formula & symmetry & system & method & remark & result \\
\hline
Mg1 Ni3 Y2 & R-3m, rhombohedral & (20-25) slab & ML-r2SCAN & - & work function Φ 3.2 eV \\
Na(110) on ZrO2(210) (polar orthorhombic hafnia structure) & - & - & ML-r²SCAN+rVV10 with HSE06 band edges & - & electron injection barrier 0.8 eV \\
C1 Si1 & P21/c, monoclinic & C interstitial (C_i) & ML-r2SCAN & further charges may be stable & transition level ε(0/-) measured from the VBM 2.3 eV \\
In4 Nd4 O11 & Pm, monoclinic & (021) slab & ML-r2SCAN & - & γ_surf 1.0 J m-2 \\
La5Nb2O12 & C2/m & - & ML-r²SCAN+rVV10 & - & heat of formation -3.6 eV atom⁻¹ \\
Hf1 O1 S1 & P213, cubic & Si at the Hf position (Si_Hf) & ML-r²SCAN with HSE06 band edges & further charges may be stable & transition level ε(0/-) measured from the VBM 3.2 eV \\
In0.0625Al0.125Ga0.8125As0.3125Sb0.6875/GaSb heterojunction, (110) orientation, at the in-plane lattice constant of InP & - & - & ML-HSE06+SOC & this method failed a lab check & valence band offset Ev(In0.0625Al0.125Ga0.8125As0.3125Sb0.6875) − Ev(GaSb) -0.3 eV \\
Al2 As4 Mg1 Si1 & Pmc21, orthorhombic & - & ML-r2SCAN & - & CBM effective mass 0.4 m_e \\
YbYMg8Zn6 & P-31m & (0001) surface & ML-r2SCAN & - & work function Φ 3.5 eV \\
Cu2 O4 Si1 & Fd-3m, cubic & (311) slab & ML-r2SCAN & - & γ_surf 1.2 J m-2 \\
Ru2P/Ge(001) Schottky junction & - & - & ML-r2SCAN & - & interfacial energy per unit area (γ_int) 0.8 J m-2 \\
SrBiO3(010) (P21/c)/CdTe(100) (F-43m) & - & - & ML-r²SCAN+rVV10 with HSE06 band edges & - & valence band offset Ev(SrBiO3) − Ev(CdTe) -0.4 eV \\
Rh(001) in contact with NiSi2(111) & - & - & ML-r²SCAN+rVV10 & this method failed a lab check & ideal work of separation 4.7 J m-2 \\
SrCd on amorphous ZrO2 & - & - & ML-r2SCAN & a learned potential made the glass & unrelaxed work of adhesion 2.5 J m-2 \\
Cd1 Mg1 Te2 & P3m1, trigonal & Ni at the Mg position (Ni_Mg) & ML-HSE06 & further charges may be stable & transition level ε(0/-) measured from the VBM 1.4 eV \\
Ac2 Ca1 O6 Pb1 & P21/c, monoclinic & (011) slab, from the bulk band edges & ML-HSE06 & - & ionization potential 5.1 eV \\
amorphous Te-Se-As-Sb (13 at.% Se, 12 at.% As and 10 at.% Sb, balance Te) & - & - & an ML model of a learned potential & - & ρ_mass 5.6 g cm⁻³ \\
BaV4O9 & P4/n & - & ML-r²SCAN+U & - & average linear thermal expansivity at room temperature 12 ppm/K \\
Cu4 O12 Zr3 & P1, triclinic & Zr interstitial (Zr_i) & ML-HSE06 & further charges may be stable & transition level ε(0/-) measured from the VBM 1.5 eV \\
Bi1 Fr3 O4 & P-1, triclinic & - & ML-r²SCAN+rVV10 & - & CBM effective mass 0.5 m_e \\
Cu3 In1 Li6 Nb2 Zn4 & Cm, monoclinic & - & ML-r2SCAN & - & heat of formation -0.1 eV atom⁻¹ \\
Ca1 O3 Si1 & P-1, triclinic & at 300 K & ML-r²SCAN+rVV10 & - & isotopically pure lattice thermal conductivity 4 W/(m K) \\
amorphous phosphorus gallium tin tungsten oxide (P0.45Ga0.28Sn0.16W0.11O2.195) & - & - & ML-r²SCAN with HSE06's shift & a learned potential made the glass; this method failed a lab check & predicted Tauc gap 4.5 eV \\
La2 O5 Pt1 & P-1, triclinic & - & ML-HSE06 & - & electronic dielectric constant 4.8 \\